Machine-learning estimates

At the ML-r²SCAN+rVV10 level, PrB₆(111) on Y₃TaO₇(110) (remark: this method failed a lab check) shows an interface separation energy of 1.4 J/m2. At the ML-r²SCAN+rVV10 level, Mg₃P₂O₈(011) on TiNiSn(110) (remark: this method failed a lab check) shows an interface separation energy of 0.9 J/m2. At the ML-r²SCAN+rVV10 level, Cmc21 Rb2S3(110) on Ia-3 Dy2O3(110) (remark: this method failed a lab check) shows an interface separation energy of 0.5 J/m2. At the ML-r²SCAN+rVV10 level, F-43m TbNiSb(100) on I4/m Ba2CaWO6(101) (remark: this method failed a lab check) shows an interface separation energy of 1.3 J/m2.